Surrogate-model predictions

A complex of substitutional Nb on the Hf site and the In_Hf substitutional defect at nearest-neighbour separation in monoclinic HfO2 was studied in ML-predicted HSE06, where its stabilization energy of the pair in In_Hf(-1) + Nb_Hf(0) → In_Hf–Nb_Hf(-1) equals 0.07 eV.